Predictions of a model fitted to DFT for real and hypothetical materials (not simulated directly)

We ran ML-r²SCAN+U on rubidium lead trifluoride (RbPbF3) in P6_3/mmc and found that its m*_DOS (electrons) is 0.87 m₀. When Li5BiO4 (lithium bismuth oxide) in Immm is calculated with ML-DFT (r2SCAN), the m*_DOS (electrons) is 1.81 m₀. We ran ML-r²SCAN+rVV10 on Ba3Sr3Se2S4 in P6_3cm and found that its m*_DOS (electrons) is 1.01 m₀. We ran ML-DFT (r2SCAN) on Cs2B6H6 in Fm-3m and found that its m*_DOS (electrons) is 1.80 m₀. When Te6H18N4O7S2 in P-1 is calculated with ML-r²SCAN+rVV10, the m*_DOS (electrons) is 2.17 m₀. When MnTiNbO6 (manganese titanium niobium oxide) in P4_2nm is calculated with ML-r²SCAN+U, the m*_DOS (electrons) is 11.7 m₀. When RhGeNbO6 in P-31c is calculated with ML-DFT (r2SCAN), the m*_DOS (electrons) is 2.8 m₀. We ran ML-r²SCAN+rVV10 on Ag2ZrCl6 (silver zirconium chloride) in P4_2/mnm and found that its m*_DOS (electrons) is 4.0 m₀. When La2Be2O5 in P-1 is calculated with ML-DFT (r2SCAN), the m*_DOS (electrons) is 3.5 m₀. When RbCuNpS3 (rubidium copper neptunium sulfide) in Cmcm is calculated with ML-r²SCAN+rVV10, the m*_DOS (electrons) is 4.4 m₀. When C11H14BrGaO2 in P-1 is calculated with ML-r²SCAN+rVV10, the m*_DOS (electrons) is 6.2 m₀. When Cr2TiTeO8 in Cmmm is calculated with ML-r²SCAN+U, the m*_DOS (electrons) is 1.46 m₀. When NaGaGe2O6 pyroxene is calculated with ML-DFT (r2SCAN), the m*_DOS (electrons) is 0.34 m₀. When Y4Lu2BeO12 (yttrium lutetium beryllium oxide) in P2_1/c is calculated with ML-DFT (r2SCAN), the m*_DOS (electrons) is 6.1 m₀. When cesium metazirconate (Cs2ZrO3) in P6_3/m is calculated with ML-DFT (r2SCAN), the m*_DOS (electrons) is 0.54 m₀. We ran ML-r²SCAN+U on ZnMn3O(PO4)3 in P2_1/m and found that its m*_DOS (electrons) is 2.30 m₀. When Ba6Co3FeO12 in C2 is calculated with ML-r²SCAN+U, the m*_DOS (electrons) is 13.1 m₀. When SrS3O10 in P21/c is calculated with ML-DFT (r2SCAN), the m*_DOS (electrons) is 0.69 m₀. When Be12H10Cl2HgN2 in P-1 is calculated with ML-r²SCAN+rVV10, the m*_DOS (electrons) is 1.77 m₀. When LuFeSc2O6 in R3 is calculated with ML-r²SCAN+U, the m*_DOS (electrons) is 29 m₀. We ran ML-DFT (r2SCAN) on KNaMnF6 (potassium sodium manganese fluoride) in P312 and found that its m*_DOS (electrons) is 19.3 m₀. When Ba5Ge2N6 in C2/m is calculated with ML-DFT (r2SCAN), the m*_DOS (electrons) is 0.46 m₀. When C8H7EuO9Se in P-1 is calculated with ML-r²SCAN+rVV10, the m*_DOS (electrons) is 15.7 m₀. We ran ML-DFT (r2SCAN) on TcTeS in F-43m and found that its m*_DOS (electrons) is 1.80 m₀.